Crystal, Symmetry, Functional, Formation energy [eV/atom]
monoclinic LuIBr2, C2/m, ML-r2SCAN+rVV10, -1.88